Values estimated by a neural network for materials that may not exist:

[ML-r2SCAN+rVV10] V2C(110) deposited on NaCl(100): shortest distance across = 2.53 Å
[ML-r²SCAN] Sc6SnAs2Te3 in C2/m: reflectance (550 nm) = 35.9 %
[ML-r2SCAN+rVV10 and r2SCAN] strontium cerium indium sulfide Sr2CeInS5 in P-1: strongest infrared line = 178 cm-1
[ML-r2SCAN+rVV10 with HSE06 band edges] Pm-3m Ti3AlC(100) on Pm-3m LaAlO3(110) (remark: this method failed a lab check): hole barrier = 4.27 eV